{"compound": "a-PNaAlOx (P:Na:Al = 65:22:13)", "method": "ML-r²SCAN+rVV10", "remark": "a learned potential made the glass", "mass density [g/cm3]": 2.49}
{"compound": "Sc2 Si3 Ta1 V2", "space_group": "R-3m, No. 166", "method": "ML-DFT (PBEsol)", "bulk modulus B_0 [GPa]": 146}